Compound; Space group; Method; net spin moment [Bohr magnetons per atom]
orthorhombic RbCaAsO4; Cmcm, No. 63; ML-r2SCAN+rVV10; 0.000